Approximate values from a learned model for possibly hypothetical materials (not simulated directly)

crystal, space group, case, method, close anti-site pair energy [eV]
CuMn2S4, C2/m, "(Cu_Mn + Mn_Cu) defect complex, charge: 0", ML-r2SCAN, 0.5